| formula | symmetry | system | functional | remark | result |
|---|---|---|---|---|---|
| Ca$_3$Mo$_2$Si$_3$O$_{12}$ | Ia-3d, cubic | - | ML-r²SCAN+U | - | hole effective mass 5.8 m_0 |
| BaNi$_4$Ga$_6$ | P-6m2, hexagonal | (20-21) facet | ML-DFT (r2SCAN) | - | vacuum work function 3.56 eV |
| tetragonal ZrO$_2$(100) covered by cubic ZrO$_2$(111) | - | - | ML-r²SCAN+rVV10 with HSE06 band edges | - | hole barrier from the film into the substrate 0.33 eV |
| In$_{0.5625}$Al$_{0.4375}$As$_{0.25}$P$_{0.75}$/GaAsSb (Sb content 43.75%) grown on GaAs(001) | - | - | ML-HSE06 with spin–orbit coupling | this method failed a lab check | electron barrier from In$_{0.5625}$Al$_{0.4375}$As$_{0.25}$P$_{0.75}$ into GaAs$_{0.5625}$Sb$_{0.4375}$ -0.09 eV |